# Learned estimates of DFT results

Calculations on a dilute Nb solute in In [I4/mmm] with ML-r2SCAN yield a heat of solution ΔH_sol from the pure element of 1.20 eV.
Calculations on MgMoF5 [C2/c] with ML-r²SCAN+U and HSE06 yield a static relative permittivity of 5.50.